The following values are all machine-learning estimates of the named functional's results, rather than calculations or measurements. Some random noise has been added.

In this work, the binding energy of the complex for neutral defects (isolated defects minus complex) for Sb on Ge's site next to interstitial Pt in zinc-blende SiGe (F-43m, an ordered alloy) at the estimated HSE06 level is 0.3 eV.
In this work, the E_bind (neutral pair from neutral constituents, > 0 is attractive) for the Al-Ga pair (Al_{Si}–Ga_{Si}) in elemental silicon-I at the estimated HSE06 level is 0.30 eV.
For reference, the estimated HSE06 sequential binding energy (energy with which the preformed neutral cluster holds one further neutral interstitial) for the N interstitial attached to a single In3V defect in silicon (Si) is 3.3 eV.
With exchange and correlation described by estimated HSE06, the interstitial-to-cluster binding energy for a vacancy with one Sn on neighbouring lattice sites in α-germanium after capturing interstitial Au (remark: all defects neutral) is 3.9 eV.
In this work, the binding energy of the complex for neutral pair from neutral constituents (positive = bound) for interstitial B next to interstitial N in zinc-blende SiGe (F-43m, an ordered alloy) at the estimated HSE06 level is 3.0 eV.
The interstitial trapping energy (energy before capture minus energy after, neutral charge states throughout) that estimated HSE06 assigns to Ru at an interstitial site held at a single C4V defect in germanium (Ge) is 2.31 eV.
Entry for a nearest-neighbor W$_{\mathrm{Ge}}$–Mn$_{\mathrm{i}}$ pair in zincblende Si$_{0.5}$Ge$_{0.5}$ (#216, ordered alloy phase): estimated HSE06 E$_{bind}$ (positive if bound) for neutral defects = about 1.70 eV.
Note on a palladium interstitial paired with a chromium-for-germanium substitution (Pd_i–Cr_Ge) in zinc-blende SiGe (an ordered alloy): binding energy Eb for neutral pair from neutral constituents (positive if bound) with estimated HSE06 is 1.76 eV.
Entry for a substitutional cobalt atom next to lithium in an interstitial position in diamond-cubic Ge (Fd-3m, #227): estimated HSE06 binding energy for neutral pair from neutral constituents (energy released on pairing) = 1.4 eV.
If estimated HSE06 is used for one Mo atom in an interstitial position bound to the dopant-decorated vacancy Sn4V in diamond cubic Si (Fd-3m), the resulting capture energy (drop in energy on adding one neutral interstitial to the neutral cluster) is 1.6 eV.
The estimated HSE06 data give the binding energy Eb for neutral defects (isolated defects minus complex) for the B_i–Na_Ge pair in diamond-cubic Ge as 4.2 eV.
Checked the estimated HSE06 vacancy-dopant cluster binding energy (amount by which the neutral cluster lies below all its isolated neutral parts) for a monovacancy with three Be and one In substituted in its first shell in Ge and got about 2.41 eV.
Next is a single Be3TeV defect in diamond cubic Si (Fd-3m), where estimated HSE06 puts the total binding energy (neutral cluster relative to all its separate neutral parts, positive if bound) at about 7.9 eV.
Here the binding energy for neutral pair from neutral constituents (energy cost of separating the pair) for La on Si's site next to interstitial Au in zinc-blende SiGe (F-43m, an ordered alloy) is given by estimated HSE06 as 2.1 eV.
The table lists the estimated HSE06 pairing energy for neutral defects (positive = bound) for the N_{i}–Y_{Si} center in zinc-blende SiGe (compositionally ordered alloy) as 2.10 eV.
The E_b (neutral defects, positive if bound) that estimated HSE06 assigns to substitutional Cl adjacent to substitutional Na in Si-I is 3.8 eV.
The short answer is that the estimated HSE06 interstitial detachment energy (cost of moving the added interstitial far from the cluster, all species neutral) for a single Ag interstitial attached to the S3V cluster in diamond-cubic Ge (Fd-3m) is 2.88 eV.
